- AgTi4O8(310) surface [I4/m]: ML-r2SCAN meta-GGA E_vac − EF 4.70 eV
- film of Ca (001) on Sc2Si2O7 (111): ML-r2SCAN+rVV10 (remark: this method failed a lab check) ideal work of separation (W_sep) 1.11 J/m^2
- AgInS2 [Pna21], Sr atom occupying an Ag lattice site (Sr_Ag): ML-r2SCAN with HSE06 band edges (remark: further charges may be stable) transition level ε(+1/0) measured from the VBM 1.58 eV
- BeO [P63mc]: ML-r2SCAN meta-GGA (remark: without LO-TO splitting) highest optical phonon frequency at Γ 887 cm^-1
- Ge(SeO3)2 [P21/c], Al atom occupying a Ge lattice site (Al_Ge): ML-r2SCAN with HSE06 band edges (remark: further charges may be stable) transition level ε(0/-1) measured from the VBM 1.37 eV
- AcPtPb [P-62m]: ML-r2SCAN meta-GGA G 34.8 GPa
- W2MoTe6 [Cm]: ML-HSE06 hybrid DFT predicted bandgap energy 1.29 eV
- Ag2RaGaF7 [Imma]: ML-r2SCAN+U predicted bandgap energy 2.22 eV
- amorphous Mo27La26Hf26Al21 oxide: ML-r2SCAN with HSE06's shift (remark: a learned potential made the glass; this method failed a lab check) predicted Eg (Tauc) 4.15 eV
- HfTc2As2 [P-3m1]: ML-PBEsol+SOC electrical resistivity at 300 K 52 μΩ-cm
- Cr on AlN(10-10): ML-r2SCAN meta-GGA interface energy 3.35 J/m^2
- junction between GaAs and Si on a (001) AlP substrate: ML-HSE06+SOC (remark: this method failed a lab check) valence-band edge of GaAs above that of Si 0.47 eV